Estimated by a model fitted to DFT

## CsCl-type SmRh(111) grown on zinc-blende ZnTe(110)
ML-r²SCAN+rVV10 results
remark: this method failed a lab check: work of separation
interface separation energy: 1.76 J m-2

## tetragonal SrHBr(001) grown on half-Heusler LiZnP(110)
ML-r²SCAN+rVV10 results
interface separation energy: 0.23 J m-2

## γ-Bi2MoO6(100) grown on orthorhombic BaI2(001)
ML-r²SCAN+rVV10 results
interface separation energy: 0.7 J m-2

## cubic C(110) grown on monoclinic ScTaO4(110)
ML-r²SCAN+rVV10 results
interface separation energy: 1.08 J m-2

## Sr(001) on La2O3(0001) (A-type sesquioxide structure)
ML-r²SCAN+rVV10 results
remark: this method failed a lab check: a work of adhesion's change between two substrates
work of interfacial separation per unit area: 0.72 J m-2

## cubic ZnSe2(100) grown on antiperovskite Na3OCl(100)
ML-r²SCAN+rVV10 results
interface separation energy: 1.11 J m-2

## P4/mmm FePt(100) on P63/mmc CuS(0001)
ML-r²SCAN+rVV10 results
interface separation energy: 3.18 J m-2

## hexagonal WC(10-10) grown on tetragonal Zn3P2(001)
ML-r²SCAN+rVV10 results
remark: this method failed a lab check: work of separation
interface separation energy: 1.71 J m-2

## orthorhombic Hf3AlN(021) grown on orthorhombic NiGe(001)
ML-r²SCAN+rVV10 results
interface separation energy: 3.77 J m-2

## trigonal AgScSe2(0001) grown on tetragonal Ca4As2O(101)
ML-r²SCAN+rVV10 results
interface separation energy: 1.63 J m-2

## I-42m Cu2ZnSiTe4(103) on P63mc InN(10-10)
ML-r²SCAN+rVV10 results
interface separation energy: 0.99 J m-2

## I41/amd YSi2(001) on P42/mnm ZnF2(100)
ML-r²SCAN+rVV10 results
remark: this method failed a lab check: work of separation
interface separation energy: 0.55 J m-2

## Pt(111) on MoB2(10−14) (rhombohedral MoB2 structure)
ML-r²SCAN+rVV10 results
remark: this method has passed no lab check, and failed one on pairs that react
work of interfacial separation per unit area: 4.01 J m-2

## tetragonal Mn2Au(001) grown on orthorhombic Ti3B4(001)
ML-r²SCAN+rVV10 results
interface separation energy: 3.35 J m-2

## CoSi(110) (FeSi structure) covered by Zn(0001)
ML-r²SCAN+rVV10 results
remark: this method has passed no lab check, and failed one on pairs that react
work of interfacial separation per unit area: 1.8 J m-2

## Pm-3m YPd3(110) on P6/mmm ThNi2(10-10)
ML-r²SCAN+rVV10 results
interface separation energy: 4.08 J m-2

## tetragonal BaSe3(100) grown on hexagonal CaAgAs(10-10)
ML-r²SCAN+rVV10 results
interface separation energy: 1.49 J m-2

## tetragonal Sn(101) grown on cubic LaNi2(111)
ML-r²SCAN+rVV10 results
interface separation energy: 2.48 J m-2

## cubic GaAs(100) grown on PbFCl-type CaHBr(001)
ML-r²SCAN+rVV10 results
interface separation energy: 0.33 J m-2

## P63/mmc Co(0001) on P42/mnm RuO2(100)
ML-r²SCAN+rVV10 results
interface separation energy: 3.05 J m-2

## rock-salt HoS(100) grown on fluorite-type NiSi2(110)
ML-r²SCAN+rVV10 results
interface separation energy: 1.53 J m-2

## cubic ScB12(110) grown on rhombohedral B6P(10-11)
ML-r²SCAN+rVV10 results
remark: this method failed a lab check: work of separation
interface separation energy: 4.34 J m-2

## tetragonal NiF2(100) grown on cubic SrZrO3(100)
ML-r²SCAN+rVV10 results
interface separation energy: 1.12 J m-2

## tetragonal TaAs(103) grown on rhombohedral SrCN2(01-12)
ML-r²SCAN+rVV10 results
remark: this method failed a lab check: work of separation
interface separation energy: 0.65 J m-2

## bcc Ta(111) grown on rhombohedral RbErO2(0001)
ML-r²SCAN+rVV10 results
remark: this method failed a lab check: work of separation
interface separation energy: 0.4 J m-2

## hexagonal Nb5N6(0001) grown on rhombohedral Bi2Te3(0001)
ML-r²SCAN+rVV10 results
remark: this method failed a lab check: work of separation
interface separation energy: 1.46 J m-2

## trigonal NiTe2(0001) grown on monoclinic MoO2(10-1)
ML-r²SCAN+rVV10 results
interface separation energy: 0.35 J m-2

## cubic Ca(110) grown on fcc Au(100)
ML-r²SCAN+rVV10 results
interface separation energy: 2.61 J m-2

## trigonal CaZn2As2(10-11) grown on trigonal SrMg2Sb2(0001)
ML-r²SCAN+rVV10 results
interface separation energy: 0.8 J m-2

## OsO2(110) (rutile structure) covered by Al3Sc(111)
ML-r²SCAN+rVV10 results
remark: this method has passed no lab check, and failed one on pairs that react
work of interfacial separation per unit area: 3.47 J m-2

## hexagonal LaGa2(0001) grown on trigonal Ni2In3(01-11)
ML-r²SCAN+rVV10 results
interface separation energy: 2.02 J m-2

## cubic LaZn(110) grown on η′-Cu6Sn5(001)
ML-r²SCAN+rVV10 results
interface separation energy: 2.35 J m-2